Estimated by a model fitted to DFT

Within surrogate r2SCAN, W_int in the +1 charge state in Si (Fd-3m) (diamond-cubic) is found to have a migration barrier of 1.66 eV.
S substituting F and migrating via a F vacancy, q = 0 in orthorhombic YF3 was studied in ML-predicted HSE06, where its kinetic barrier to long-range diffusion equals 1.08 eV.
Within surrogate r2SCAN, interstitially diffusing Fe carrying total charge 0 in quartz-type GeO2 is found to have a diffusion barrier of 0.53 eV.
Within ML-predicted r2SCAN, Y atom at an interstitial site carrying total charge +3 in C (diamond-cubic) is found to have a migration enthalpy of 2.72 eV.
Within ML-predicted HSE06, Ru interstitial, q = +1 in AlAs (F-43m) (zinc-blende) is found to have a migration energy of 1.1 eV.
Within ML-estimated r2SCAN, interstitial vanadium diffusion in 3C-SiC (F-43m) (charge state 0) is found to have a migration barrier of 2.42 eV.
Ni on the La site paired with a La vacancy with charge -2 in La2O3 (hexagonal) was studied in ML-estimated r2SCAN, where its activation energy for migration equals 1.81 eV.
Vacancy-assisted Ni on Zn sites (with V_Zn) [-2] in ZnSe (zinc-blende) was studied in ML-estimated r2SCAN, where its kinetic barrier to long-range diffusion equals 1.38 eV.
The Te_Si-V_Si pair in TiSi2 (C54) was studied in ML-estimated r2SCAN, where its migration barrier equals 1.2 eV.
Within ML-predicted r2SCAN, Ni on interstitial sites carrying total charge 0 in wurtzite ZnO is found to have an energy barrier for diffusion (excluding formation) of 0.68 eV.
Nb migration by the interstitial mechanism in Cu2O (Pn-3m) (cuprite, charge 0) was studied in estimated r2SCAN, where its rate-limiting migration barrier equals 0.64 eV.
Within surrogate HSE06, Sc on interstitial sites [+1] in α-Al2O3 is found to have a rate-limiting migration barrier of 2.56 eV.
The Br_S-V_S pair [-1] in ZnS (F-43m) (zinc-blende) was studied in estimated HSE06, where its migration barrier equals 2.87 eV.
Be on the Hf site paired with a Hf vacancy, q = -6 in polar orthorhombic HfO2 was studied in ML-r2SCAN, where its rate-limiting migration barrier equals 1.82 eV.
Mobile interstitial Y in the +3 charge state in bulk hexagonal BN was studied in ML-predicted HSE06, where its long-range migration barrier equals 0.83 eV.
Within ML-estimated HSE06, the Cl_As–V_As complex in the +1 charge state in GaAs (F-43m) (zinc-blende) is found to have an energy barrier for diffusion (excluding formation) of 2.61 eV.
Within ML-estimated r2SCAN, F(O) diffusing via V(O) carrying total charge +1 in TiO2 (rutile) is found to have a migration barrier of 1.8 eV.
Within estimated r2SCAN, He on interstitial sites in Ir (fcc) is found to have a migration barrier of 0.44 eV.
Migration of interstitial Zn in Si3N4 (P63/m) (β-phase, charge +2) was studied in ML-predicted r2SCAN, where its kinetic barrier to long-range diffusion equals 0.03 eV.
Within ML-HSE06, mobile interstitial B, q = -1 in LaAlO3 (R-3c) (rhombohedral) is found to have a migration enthalpy of 1.92 eV.
Within ML-estimated r2SCAN, interstitial Pd diffusion in LiTaO3 (R3c) (rhombohedral, charge +2) is found to have a migration energy of 1.84 eV.
The As_O-V_O pair, q = +1 in SnO2 (rutile) was studied in ML-HSE06, where its kinetic barrier to long-range diffusion equals 2.59 eV.
Within ML-r2SCAN, Sr_In + V_In complex [-4] in In2O3 (Ia-3) (bixbyite) is found to have an energy barrier for diffusion (excluding formation) of 2.3 eV.
The Co interstitial with charge +1 in zinc-blende GaP was studied in estimated r2SCAN, where its migration barrier equals 0.65 eV.